Estimated by a model fitted to DFT

nickel(II) sulfide (11-20) on top of indium(101) was studied in ML-estimated r2SCAN+rVV10, where its work of separation per unit area equals 1.15 J m-2.